Estimates from a network trained on simulations for possibly hypothetical materials (not calculations)

* Ru(0001) on top of HfSiO<sub>4</sub>(100): ML-r2SCAN+rVV10 (remark: this method failed a lab check) work of separation 1.19 J/m²